# Predictions of a model fitted to DFT for real and hypothetical materials (not simulated directly)

Be27TeS26 (F-43m, #216) by ML-HSE06 -> predicted band gap 3.67 eV
MgAu2O4 (I41/amd, #141) by ML-GGA-PBEsol -> bulk modulus 75 GPa
LaIr2 on AlN(0001) by ML-r2SCAN with HSE06 band edges (remark: this method failed a lab check) -> electron barrier 3.01 eV
amorphous B50Si29La21 oxynitride with 20% N by ML-r2SCAN+rVV10 (remark: a learned potential made the glass) -> Young's modulus 70 GPa
HfTa2Fe2Te2O16 (P-1, #2), interstitial bromine (Br_{i}) by an ML model of the study of a defect (r2SCAN, against HSE06's band edges) (remark: further charges may be stable) -> defect's formation energy in mid-gap, under the growth that favours it 3.73 eV
MnCuScTe2Se (Cmcm, #63), substitutional tantalum impurity at the copper site (TaCu) by ML-r2SCAN+rVV10 with HSE06 band edges (remark: further charges may be stable) -> transition level above valence band (+1/0) 0.73 eV
In3HfF7 (P1, #1) by ML-r2SCAN+rVV10 -> shear modulus 10.6 GPa
manganese (P4132, #213), scandium dissolved at low concentration by ML-r²SCAN -> heat of solution from its element 0.10 eV
Zr-terminated SrZrO3(101) with a Nb(110) overlayer by ML-r2SCAN+rVV10 with HSE06 band edges -> electron barrier 1.36 eV
Ti2AuO (P63/mmc, #194) by ML-r²SCAN -> mean linear thermal expansion at 300 K 10.3 ppm/K
Al0.61Ti0.26Si0.07Ge0.06O1.7 glass by ML-r2SCAN+rVV10 (remark: a learned potential made the glass) -> Young's modulus 136 GPa
BaSe(100) with a Ni3Si(110) overlayer by ML-r2SCAN+rVV10 with HSE06 band edges (remark: this method failed a lab check) -> electron barrier 0.59 eV
Ga10O14S (C2/m), (131) surface, from the bulk band edges by ML-r²SCAN -> ionization potential 6.97 eV
TiSn2Mo (P4/mmm, #123) by ML-r²SCAN -> plasma frequency 4.14 eV
FeGa7Al24N32 (Cm, #8) by ML-r²SCAN -> predicted band gap 2.08 eV
thallium(III) selenide (P61, #169), temperature: 300 by ML-r²SCAN -> mean lattice thermal conductivity with one isotope of each element at 300 K by the Boltzmann equation in r2SCAN 0.298 W/(m K)
KLiSn2Te3 (P63/mmc, #194) by ML-DD-RSH-CAM with spin-orbit coupling -> predicted band gap 1.04 eV
Nb2Tl2Zn3Cd3S12 (Pa-3, #205), native cadmium interstitial (Cd_{i}), in the growth that favours it most by ML-r2SCAN+rVV10 with HSE06 band edges (remark: further charges may be stable) -> formation energy with Fermi level in mid gap 1.01 eV
InSi2Sb (I-42d), interstitial H by an ML model of the study of a defect (r2SCAN+rVV10, against HSE06's band edges) (remark: further charges may be stable) -> defect's formation energy in mid-gap, under the growth that favours it 1.52 eV
Tl4Si3GeO14 (I4/mcm, #140) by ML-r2SCAN+U -> hole mass 3.6 m_e
Cr5ZrIr4 (P4/mmm, #123) by ML-r²SCAN -> plasma frequency 3.95 eV
Fm-3m KF(100) on Pm-3m SrTiO3(110) by ML-r2SCAN+rVV10 with HSE06 band edges -> valence offset (film less substrate) -2.50 eV
Ge0.44Si0.27S0.18Se0.11 glass by ML-r2SCAN+rVV10 (remark: a learned potential made the glass) -> Young's modulus 64 GPa
GeSi7 (P-43m), Al on Ge's site by ML-HSE06 (remark: further charges may be stable) -> transition level above valence band (0/-1) 0.03 eV
magnesium phosphide(001) surface (I-42d, #122), from the bulk band edges by ML-r2SCAN+rVV10 -> ionization potential 4.91 eV
ScIn3Co8 (P3m1) by ML-r²SCAN -> shear modulus 39.5 GPa
AlxGa1−xP (x = 0.9375)/InxGa1−xP (x = 0.5625) interface, coherently strained to (001)-oriented GaP0.9375Sb0.0625 by ML-HSE06 + spin-orbit coupling (remark: this method failed a lab check) -> hole barrier from the first layer into the second -0.73 eV
Mg2CdHgS4 (Cm, #8), pair of Hg_Mg and Mg_Hg antisite defects, charge: 0 by ML-r2SCAN+rVV10 -> energy to exchange two nearby atoms -0.10 eV
LaGaxLu1−xO3 (x = 0.5)/PbHfxTi1−xO3 (x = 0.5) interface, coherently strained to (001)-oriented LaScO3 by an ML model of a dielectric-dependent hybrid + spin-orbit coupling (remark: this method failed a lab check) -> hole barrier from the first layer into the second -0.70 eV
amorphous Zr50Ag46Ba4 oxide by ML-r2SCAN+rVV10 (remark: a learned potential made the glass) -> density 6.41 g/cm³
β-Al1.25In0.25Ga0.5O3/β-AlIn0.25Ga0.75O3 on β-Ga2O3(−201) by an ML model of a dielectric-dependent hybrid + spin-orbit coupling (remark: this method failed a lab check) -> electron barrier from the first layer into the second -0.14 eV
Fr6TeF12 (R-3, #148) by ML-HSE06 -> predicted band gap 4.81 eV